Q: What does ML-r2SCAN with HSE06 band edges give for a vacancy on the aluminum sublattice in Ca₃Al₂N₄ (C2/c) (growth conditions most conducive to defect formation) (remark: further charges may be stable)?
A: The E_f(q = +2, E_F = E_VBM) is 2.5 eV.

Task: estimate the ML-r2SCAN with HSE06 band edges result for titanium on the niobium site in Nb₂MoO₈ (P1) (growth conditions most conducive to defect formation) (remark: further charges may be stable).
Answer: E_f(q = +2, E_F = E_VBM) -1.3 eV

Q: What does ML-r2SCAN+rVV10 with HSE06 band edges give for chromium on the tin site in Ag₂BeSnSe₄ (I4̄) (growth conditions most conducive to defect formation) (remark: further charges may be stable)?
A: The E_f(q = +2, E_F = E_VBM) is 1.7 eV.

Task: estimate the ML-r2SCAN+rVV10 with HSE06 band edges result for a vacancy on the barium sublattice in SrBa₂As₂ (P3̄m1) (growth conditions most conducive to defect formation) (remark: further charges may be stable).
Answer: E_f(q = +2, E_F = E_VBM) 1.9 eV

Q: What does ML-r2SCAN+rVV10 with HSE06 band edges give for a sulfur interstitial in Hg₂ZnS₃ (Imm2) (growth conditions most conducive to defect formation) (remark: further charges may be stable)?
A: The E_f(q = +2, E_F = E_VBM) is 0.7 eV.

Task: estimate the ML-r2SCAN with HSE06 band edges result for sulfur on the fluorine site in Ba₃Al₂F₁₂ (Pnnm) (growth conditions most conducive to defect formation) (remark: further charges may be stable).
Answer: E_f(q = +2, E_F = E_VBM) -4.0 eV

Task: estimate the ML-r2SCAN+rVV10 with HSE06 band edges result for magnesium on the aluminum site in Ba₃AlAs₃ (Cmce) (growth conditions most conducive to defect formation) (remark: further charges may be stable).
Answer: E_f(q = +2, E_F = E_VBM) 1.0 eV

Q: What does ML-r2SCAN+rVV10 with HSE06 band edges give for Zn on Mg's site in MgHg2ZnSe4 (P21/c) (in the growth that favours it most) (remark: further charges may be stable)?
A: The E_f(q = +2, E_F = E_VBM) is 0.5 eV.

Q: What does ML-r2SCAN with HSE06 band edges give for a vacancy on the magnesium sublattice in Mg₃Ge₆H₃N₁₁ (I4/mmm) (growth conditions most conducive to defect formation) (remark: further charges may be stable)?
A: The E_f(q = +2, E_F = E_VBM) is 3.6 eV.

Task: estimate the ML-r2SCAN with HSE06 band edges result for a vacancy on the oxygen sublattice in InSiO₃ (P3̄1m) (growth conditions most conducive to defect formation) (remark: further charges may be stable).
Answer: E_f(q = +2, E_F = E_VBM) -2.5 eV

Task: estimate the ML-r2SCAN+rVV10 with HSE06 band edges result for Ca on Zn's site in Ca2CdZnSe4 (I-42m) (in the growth that favours it most) (remark: further charges may be stable).
Answer: E_f(q = +2, E_F = E_VBM) 1.0 eV

Task: estimate the ML-r2SCAN with HSE06 band edges result for nitrogen on the oxygen site in Sr₂CaO₃ (P3̄m1) (growth conditions most conducive to defect formation) (remark: further charges may be stable).
Answer: E_f(q = +2, E_F = E_VBM) -0.8 eV

Q: What does ML-r2SCAN with HSE06 band edges give for Ir on Si's site in SiC (P63mc) (in the growth that favours it most) (remark: further charges may be stable)?
A: The E_f(q = +2, E_F = E_VBM) is 2.7 eV.

Q: What does ML-r2SCAN+rVV10 with HSE06 band edges give for nickel on the magnesium site in Mg₂CdSe₃ (Cc) (growth conditions most conducive to defect formation) (remark: further charges may be stable)?
A: The E_f(q = +2, E_F = E_VBM) is 0.6 eV.

Task: estimate the ML-r2SCAN with HSE06 band edges result for Co on Sn's site in SnO2 (P42/mnm) (in the growth that favours it most) (remark: further charges may be stable).
Answer: E_f(q = +2, E_F = E_VBM) 1.0 eV

Task: estimate the ML-r2SCAN with HSE06 band edges result for nitrogen on the oxygen site in calcium pyrovanadate (C2/m) (growth conditions most conducive to defect formation) (remark: further charges may be stable).
Answer: E_f(q = +2, E_F = E_VBM) -0.4 eV

Q: What does ML-r2SCAN with HSE06 band edges give for Eu on Zn's site in ZnBe2Se3 (Cc) (in the growth that favours it most) (remark: further charges may be stable)?
A: The E_f(q = +2, E_F = E_VBM) is 2.3 eV.

Q: What does ML-r2SCAN+rVV10 with HSE06 band edges give for a tellurium interstitial in ordered Mg₀.₇₅Cd₀.₂₅Te (P4̄3m) (growth conditions most conducive to defect formation) (remark: further charges may be stable)?
A: The E_f(q = +2, E_F = E_VBM) is 0.9 eV.

Q: What does ML-r2SCAN with HSE06 band edges give for nitrogen on the sulfur site in Zn₃Cu₂SiS₆ (Cmcm) (growth conditions most conducive to defect formation) (remark: further charges may be stable)?
A: The E_f(q = +2, E_F = E_VBM) is 3.3 eV.

Q: What does ML-r2SCAN with HSE06 band edges give for gallium on the sulfur site in magnesium thiogallate (Fd3̄m) (growth conditions most conducive to defect formation) (remark: further charges may be stable)?
A: The E_f(q = +2, E_F = E_VBM) is -0.5 eV.

Q: What does ML-r2SCAN with HSE06 band edges give for manganese on the calcium site in C2S (P2₁/c) (growth conditions most conducive to defect formation) (remark: further charges may be stable)?
A: The E_f(q = +2, E_F = E_VBM) is -2.2 eV.

Q: What does ML-r2SCAN with HSE06 band edges give for a boron interstitial in boron (Fd3̄m) (growth conditions most conducive to defect formation) (remark: further charges may be stable)?
A: The E_f(q = +2, E_F = E_VBM) is 3.8 eV.

Task: estimate the ML-r2SCAN with HSE06 band edges result for a sulfur interstitial in ordered Cd₀.₅Hg₀.₅S (Pmc2₁) (growth conditions most conducive to defect formation) (remark: further charges may be stable).
Answer: E_f(q = +2, E_F = E_VBM) 0.3 eV

Q: What does ML-r2SCAN with HSE06 band edges give for a bismuth interstitial in bismuth trioxide (Pccn) (growth conditions most conducive to defect formation) (remark: further charges may be stable)?
A: The E_f(q = +2, E_F = E_VBM) is -0.8 eV.

Task: estimate the ML-r2SCAN with HSE06 band edges result for nitrogen on the oxygen site in cubic hafnium tungstate (growth conditions most conducive to defect formation) (remark: further charges may be stable).
Answer: E_f(q = +2, E_F = E_VBM) -0.3 eV

Task: estimate the ML-r2SCAN with HSE06 band edges result for a vacancy on the phosphorus sublattice in Sc₂O(PO₄) (P3̄m1) (growth conditions most conducive to defect formation) (remark: further charges may be stable).
Answer: E_f(q = +2, E_F = E_VBM) 3.9 eV

Task: estimate the ML-r2SCAN with HSE06 band edges result for an iron interstitial in lithium iron(III) oxide (I4̄2d) (growth conditions most conducive to defect formation) (remark: further charges may be stable).
Answer: E_f(q = +2, E_F = E_VBM) -2.1 eV

Q: What does ML-r2SCAN with HSE06 band edges give for interstitial Se in Ag7TaSe6 (Pc) (in the growth that favours it most) (remark: further charges may be stable)?
A: The E_f(q = +2, E_F = E_VBM) is 0.8 eV.

Q: What does ML-r2SCAN with HSE06 band edges give for nitrogen on the sulfur site in NaErS₂ (R3̄m) (growth conditions most conducive to defect formation) (remark: further charges may be stable)?
A: The E_f(q = +2, E_F = E_VBM) is 1.2 eV.

Q: What does ML-r2SCAN with HSE06 band edges give for a phosphorus interstitial in chalcopyrite magnesium germanium phosphide (growth conditions most conducive to defect formation) (remark: further charges may be stable)?
A: The E_f(q = +2, E_F = E_VBM) is 1.9 eV.

Q: What does ML-r2SCAN+rVV10 with HSE06 band edges give for arsenic on the aluminum site in ordered AlP₀.₇₅As₀.₂₅ (P4̄3m) (growth conditions most conducive to defect formation) (remark: further charges may be stable)?
A: The E_f(q = +2, E_F = E_VBM) is -0.2 eV.

Q: What does ML-r2SCAN with HSE06 band edges give for interstitial O in C5H7N3O4 (P-1) (in the growth that favours it most) (remark: further charges may be stable)?
A: The E_f(q = +2, E_F = E_VBM) is 0.8 eV.